Estimates from a network trained on simulations (not first-principles results)

crystal  symmetry  theory  remark  top zone-centre optical mode [1/cm]
FeInSbO6  C2/c  ML-r²SCAN+U  without LO-TO splitting  711
Ti3HfO8  P2  ML-HSE06 hybrid DFT  without LO-TO splitting  837
Hg3ZnS4  Pmn21  ML-r²SCAN+rVV10  without LO-TO splitting  312
Ni3Gd4O9  R3  ML-r2SCAN meta-GGA  without LO-TO splitting  641
Pr3Au3Sb4  I-43d  ML-r²SCAN+rVV10  without LO-TO splitting  160
K2Na4Be9S12  P-1  ML-r²SCAN+rVV10  without LO-TO splitting  732
Zn15V16SbO48  P1  ML-r²SCAN+U  without LO-TO splitting  792
Sr3ZnB8O16  P2  ML-r2SCAN meta-GGA  without LO-TO splitting  1507
GdGaTe2  R-3m  ML-r²SCANh  without LO-TO splitting  152
CaMgV2O7  P21  ML-r2SCAN meta-GGA  without LO-TO splitting  979
Cu3Sb (tricopper antimonide)  Pmmn  ML-r2SCAN meta-GGA  without LO-TO splitting  201
Fr2CuNi2RhF10  Pcca  ML-r2SCAN meta-GGA  without LO-TO splitting  538
YGaIrO6  R3  ML-r2SCAN meta-GGA  without LO-TO splitting  750
Ba2MgB6O12  P-1  ML-r²SCANh  without LO-TO splitting  1588
Ba4(P2S6)3  C2/m  ML-r²SCAN+rVV10  without LO-TO splitting  643
Ca8N4Ge  F-43m  ML-r2SCAN meta-GGA  without LO-TO splitting  495
Sr4Mo2O9  C2/c  ML-r²SCAN+U  without LO-TO splitting  803
BaTaAsO6  Pnma  ML-r2SCAN meta-GGA  without LO-TO splitting  860
YNbRh2As2  Pmn21  ML-r2SCAN meta-GGA  without LO-TO splitting  272
RaSrZr3Si2O12  P-1  ML-r2SCAN meta-GGA  without LO-TO splitting  1008
MnFeRuGa  F-43m  ML-r2SCAN meta-GGA  without LO-TO splitting  257
YZrNi3Pd3  R-3  ML-r2SCAN meta-GGA  without LO-TO splitting  252
Ba2TeF2  I4/mmm  ML-r²SCAN+rVV10  without LO-TO splitting  250
Sc8Bi2TeC4S  P-6m2  ML-r2SCAN meta-GGA  without LO-TO splitting  560